Neural-network predictions (not first-principles results).

formula; theory; remark; unrelaxed work of separation [J/m²]
largely disordered Hf3Ni–amorphous ZrO2 interface; ML-DFT-r2SCAN; a learned potential made the glass; 4.6
NbMo on amorphous Al2O3; ML-DFT-r2SCAN; a learned potential made the glass; 2.5
crystalline IrCo–amorphous ZrO2 interface; ML-DFT-r2SCAN; a learned potential made the glass; 1.7
largely disordered AgRe on amorphous HfSiO4 with 7 O/nm² between them; ML-DFT-r2SCAN; a learned potential made the glass; 1.5
Mo3Cd–amorphous SiO2 interface; ML-DFT-r2SCAN; a learned potential made the glass; 0.6
crystalline Hf3TiN4–amorphous HfO2 interface, with 2 interfacial O atoms per nm²; ML-DFT-r2SCAN; a learned potential made the glass; 4.4
LaSr–amorphous HfO2 interface; ML-DFT-r2SCAN; a learned potential made the glass; 2.7
SbTa on amorphous HfO2; ML-DFT-r2SCAN; a learned potential made the glass; 0.4
CoSi–amorphous ZrO2 interface, with 2 interfacial O atoms per nm²; ML-DFT-r2SCAN; a learned potential made the glass; 2.6
TlW–amorphous ZrO2 interface; ML-DFT-r2SCAN; a learned potential made the glass; 0.5
La3Al–amorphous ZrO2 interface, with 7 interfacial O atoms per nm²; ML-DFT-r2SCAN; a learned potential made the glass; 3.8
Be3Cd–amorphous SiO2 interface; ML-DFT-r2SCAN; a learned potential made the glass; 1.1
BeSi–amorphous HfO2 interface; ML-DFT-r2SCAN; a learned potential made the glass; 2.8
largely disordered AuTl–amorphous Al2O3 interface; ML-DFT-r2SCAN; a learned potential made the glass; 0.4
RhSi on amorphous HfO2; ML-DFT-r2SCAN; a learned potential made the glass; 1.6
crystalline Ni3Pt–amorphous ZrO2 interface, with 2 interfacial O atoms per nm²; ML-DFT-r2SCAN; a learned potential made the glass; 2.0
crystalline IrW–amorphous ZrO2 interface, with 4.5 interfacial O atoms per nm²; ML-DFT-r2SCAN; a learned potential made the glass; 3.2
Hf3Sb–amorphous Al2O3 interface; ML-DFT-r2SCAN; a learned potential made the glass; 1.7
Ba3Ti on amorphous SiO2; ML-DFT-r2SCAN; a learned potential made the glass; 3.0
PtIr–amorphous ZrO2 interface; ML-DFT-r2SCAN; a learned potential made the glass; 1.6
Al3Ga–amorphous ZrO2 interface; ML-DFT-r2SCAN; a learned potential made the glass; 2.0
crystalline PdAlN2–amorphous HfO2 interface; ML-DFT-r2SCAN; a learned potential made the glass; 2.4
crystalline HfCo–amorphous HfO2 interface, with 7 interfacial O atoms per nm²; ML-DFT-r2SCAN; a learned potential made the glass; 3.7
AgAl–amorphous ZrO2 interface; ML-DFT-r2SCAN; a learned potential made the glass; 1.7